ML-PBEsol gives DyZn2Ir3 in P-3m1 a bulk modulus of 197 GPa.

ML-HSE06 predicts that the (100) surface plane of H2O14S4Sn in P21/c (from the bulk band edges) has an ionization energy of 9.58 eV.